Estimated by a model fitted to DFT

{"compound": "Si2N2O", "system": "diffusing Ta interstitials [+3], orthorhombic", "method": "ML-estimated r2SCAN", "migration enthalpy [eV]": 1.26}
{"compound": "zinc-blende GaAs", "system": "vacant Ga site as a nearest neighbour of substitutional Lu on the Ga site", "method": "surrogate HSE06", "remark": "shallow levels aren't counted", "energy of the 0/-1 transition below the conduction band bottom [eV]": 1.12}
{"compound": "hexagonal La2O3", "system": "Sc_La substitutional defect with an extra H atom between lattice sites as its nearest neighbour", "method": "ML-HSE06", "remark": "shallow levels aren't counted", "ε(+1/-1) − E_V [eV]": 3.47}
{"compound": "zircon-type ZrSiO4", "system": "vanadium diffusing interstitially, 2+ charge state", "method": "ML-r2SCAN", "migration barrier [eV]": 0.55}
{"compound": "wurtzite GaN", "system": "Ba on Ga's site next to interstitial Ga", "method": "ML-estimated HSE06", "binding energy for Ba_Ga(-1) + Ga_i(+3) → Ba_Ga–Ga_i(+2) [eV]": 2.81}
{"compound": "monoclinic HfO2", "system": "first-neighbour pair formed by an interstitial Li atom and substitutional Si on the Hf site", "method": "surrogate HSE06", "charge-neutral pair binding energy [eV]": 1.8}
{"compound": "LiTaO3", "system": "Sn_int in the 0 charge state, rhombohedral", "method": "ML-estimated r2SCAN", "migration energy [eV]": 0.87}
{"compound": "low quartz (SiO2)", "system": "Cd_Si-K_i complex", "method": "ML-estimated HSE06", "remark": "shallow levels aren't counted", "transition level for +1/0 relative to the VBM [eV]": 1.11}